Predictions of a model fitted to DFT for real and hypothetical materials (not simulated directly):

At the ML-r2SCAN with HSE06 band edges level, the N_O defect in CsOH [#62] (at the chemical potential limit most favorable to the defect) (remark: further charges may be stable) shows a formation energy with the Fermi level at midgap of 2.24 eV.
According to ML-r2SCAN with HSE06 band edges, Fe on Si's site in SiP2O7 [P63/m] (in the growth that favours it most) (remark: further charges may be stable) has a formation energy with the Fermi level at midgap of 0.13 eV.
According to ML-r2SCAN with HSE06 band edges, the La_Ba defect in BaMgH₃F [#63] (at the chemical potential limit most favorable to the defect) (remark: further charges may be stable) has a formation energy with the Fermi level at midgap of -0.37 eV.
According to ML-r2SCAN with HSE06 band edges, the Se_Ge defect in ordered GeSe₀.₈S₀.₂ [#62] (at the chemical potential limit most favorable to the defect) (remark: further charges may be stable) has a formation energy with the Fermi level at midgap of 1.64 eV.
At the ML-r2SCAN+rVV10 with HSE06 band edges level, the F_Te defect in CuGaTeSe [#9] (at the chemical potential limit most favorable to the defect) (remark: further charges may be stable) shows a formation energy with the Fermi level at midgap of 1.99 eV.
According to ML-r2SCAN with HSE06 band edges, the N_O defect in ordered Ga₁.₇₅Al₀.₂₅O₃ [#2] (at the chemical potential limit most favorable to the defect) (remark: further charges may be stable) has a formation energy with the Fermi level at midgap of 2.47 eV.
According to ML-r2SCAN with HSE06 band edges, the N_O defect in CaTe₂O₅ [#14] (at the chemical potential limit most favorable to the defect) (remark: further charges may be stable) has a formation energy with the Fermi level at midgap of 3.21 eV.
According to ML-r2SCAN with HSE06 band edges, the F_O defect in Mg₂ZnO₃ [#36] (at the chemical potential limit most favorable to the defect) (remark: further charges may be stable) has a formation energy with the Fermi level at midgap of -0.13 eV.
According to ML-r2SCAN with HSE06 band edges, interstitial H in CuInSiS4 [I-4] (in the growth that favours it most) (remark: further charges may be stable) has a formation energy with the Fermi level at midgap of 1.50 eV.
At the ML model of the study of a defect (r2SCAN+rVV10, against HSE06's band edges) level, the V_S defect in NaLi₂Al₃Sb₂S₂Br₂ [#115] (remark: further charges may be stable) shows a defect formation energy E_f (EF at midgap, most favorable chemical potentials) of 1.73 eV.
At the ML-r2SCAN+rVV10 with HSE06 band edges level, Li on Zn's site in Zn2TeSe [P-4m2] (in the growth that favours it most) (remark: further charges may be stable) shows a formation energy with the Fermi level at midgap of 0.00 eV.
At the ML-r2SCAN+rVV10 with HSE06 band edges level, the C_Sb defect in Al₂BiSb [#122] (at the chemical potential limit most favorable to the defect) (remark: further charges may be stable) shows a formation energy with the Fermi level at midgap of 1.61 eV.